Machine-learning estimates, not calculations

formula & space group & system & theory & remark & result \\
\hline
α-quartz SiO2 & - & complex of one Sr atom in place of a host Si atom and the Na interstitial at nearest-neighbour separation & ML-predicted HSE06 & shallow levels aren't counted & +2/+1 charge-state transition energy above the VBM 0.38 eV \\
4H-SiC & - & 1NN complex of the Cl-on-C substitution with an extra N atom between lattice sites & ML-estimated HSE06 & - & Fermi-level-dependent binding energy at the conduction band's bottom 1.05 eV \\
sinoite (Si2N2O) & - & complex of a C atom occupying an O site and Mo at a Si site & surrogate HSE06 & - & binding energy of the neutral pair 2 eV \\
orthorhombic YF3 & - & Ga on interstitial sites with charge +1 & estimated r2SCAN & - & rate-limiting migration barrier 1.23 eV \\
rock-salt MgO & - & C on Mg's site next to interstitial Ni & ML-estimated HSE06 & - & binding energy (attraction positive) for C_Mg(0) + Ni_i(0) → C_Mg–Ni_i(0) 2.37 eV \\
GaN & - & Zr(i) in the +2 charge state, wurtzite & ML-estimated r2SCAN & - & migration barrier 1.62 eV \\
zinc-blende BAs & - & interstitial Ru atom carrying total charge +4 & ML-predicted HSE06 & - & energy barrier for diffusion (excluding formation) 2.99 eV \\
cubic diamond (C) & - & K on C's site next to interstitial C & ML-predicted HSE06 & shallow levels aren't counted & +1/0 thermodynamic level below the CBM 3.39 eV \\
zinc-blende InP & F-43m & Sn on the In site next to interstitial Na & surrogate HSE06 & - & binding energy for Sn_In(+1) + Na_i(+1) → Sn_In–Na_i(+2) -0.34 eV \\
LaAlO3 & R-3c & interstitial Hf atom carrying total charge +2, rhombohedral & ML-HSE06 & - & migration energy 1.77 eV \\
monoclinic ZrO2 & - & nearest-neighbor pair of Ca at a Zr site and As in place of one O atom & ML-estimated HSE06 & shallow levels aren't counted & thermodynamic +3/+1 level above the valence band 2.25 eV \\
ZnTe & F-43m & complex of a Ta atom occupying a Zn site and an extra, interstitial O atom & ML-estimated HSE06 & - & binding energy, neutral complex from neutral partners 0.29 eV \\
bixbyite In2O3 & - & complex of Al substituting for In and Nb in place of one In atom & ML-estimated HSE06 & - & binding energy (attraction positive) for Al_In(0) + Nb_In(+2) → Al_In–Nb_In(+2) 0.11 eV \\
zinc-blende GaP & - & one Cl atom in an interstitial position and B occupying one Ga site side by side & ML-predicted HSE06 & - & binding energy with the Fermi level at the valence band's top 0.59 eV \\
ceria (CeO2) & Fm-3m & Cl_i defect and one Ta atom in place of a host Ce atom on neighbouring sites & ML-estimated HSE06 & - & complex binding energy for total charge +1 0.72 eV \\
rutile TiO2 & - & Ga_Ti-Sb_Ti pair & surrogate HSE06 & shallow levels aren't counted & energy of the +2/+1 transition below the conduction band bottom 3.14 eV \\
β-Si3N4 & - & complex of germanium in place of one silicon atom and lithium on the silicon site & estimated HSE06 & shallow levels aren't counted & transition level for -1/-2 relative to the VBM 2 eV \\
ZnO & P63mc & Zr(Zn) diffusing via V(Zn) carrying total charge 0, wurtzite & ML-estimated r2SCAN & - & migration enthalpy 1.46 eV \\
zinc-blende AlAs & - & extra Cu atom between lattice sites as a nearest neighbour of substitutional Ba on the Al site & estimated HSE06 & shallow levels aren't counted & ε(+2/+1) referenced to the valence band edge 0.17 eV \\
monoclinic HfO2 & - & nearest-neighbour configuration of one B atom in place of a host Hf atom and Sr substituting for Hf & surrogate HSE06 & - & stabilization energy of the pair in B_Hf(-1) + Sr_Hf(-2) → B_Hf–Sr_Hf(-3) 0.58 eV \\
tetragonal SrTiO3 & - & Zr_Ti-Fe_i complex & ML-HSE06 & shallow levels aren't counted & +2/+1 thermodynamic level below the CBM 1.74 eV \\
diamond-cubic Ge & Fd-3m & substitutional Ru on the Ge sublattice beside a Pt atom occupying a Ge site & ML-predicted HSE06 & - & pair binding energy (Pt_Ge(0) + Ru_Ge(+2) → Pt_Ge–Ru_Ge(+2)) 0.69 eV \\
wurtzite AlN & P63mc & one Fe atom in place of a host Al atom and Hf occupying one Al site side by side & ML-predicted HSE06 & - & binding energy associated with Fe_Al(-1) + Hf_Al(+1) → Fe_Al–Hf_Al(0) 0.87 eV \\
GaSb & F-43m & Ge hopping via vacancies, zinc-blende, on Ga's site, paired with a vacancy of Ga, charge +2 & ML-r2SCAN & - & diffusion barrier 1.86 eV \\
alpha-Al2O3 & - & Fe on Al's site next to Te on O's site & ML-estimated HSE06 & shallow levels aren't counted & -1/-2 charge-state transition energy above the VBM 7.29 eV \\
bulk 2H-WSe2 & - & chlorine replacing a selenium atom next to substitutional magnesium on the tungsten sublattice & ML-HSE06 & - & pair binding energy (Cl_Se(+1) + Mg_W(-2) → Cl_Se–Mg_W(-1)) 1.72 eV \\
wurtzite BeO & - & complex of phosphorus in place of one oxygen atom and an Y_Be substitution & estimated HSE06 & shallow levels aren't counted & ε(+3/+2) referenced to the valence band edge 1 eV \\
Si & - & defect pair of a vanadium interstitial and a Na interstitial & estimated HSE & - & E_bind for (Na(i)–vanadium(i))⁺ from Na(i)⁺ + vanadium(i)⁰ (energy released on pairing) 0.34 eV \\
InGaZnO4 & P2/m & nearest-neighbor pair of a V_Ga vacancy and a Ga_Zn substitution, an ordered alloy & ML-predicted HSE06 & - & binding energy with pair and constituents neutral 1.75 eV \\
zinc-blende GaAs & - & substitutional As on the Ga sublattice beside Al in place of one Ga atom & surrogate HSE06 & - & binding energy with the Fermi level at the valence band's top -0.01 eV \\
Ga2O3 & C2/m & N_int in charge state +5, β-phase & ML-HSE06 & - & energy barrier for diffusion (excluding formation) 1.66 eV \\
zinc-blende SiGe & - & Mg occupying one Si site in the first coordination shell of B substituting for Ge, an ordered alloy & estimated HSE06 & - & neutral complex dissociation energy 0.47 eV \\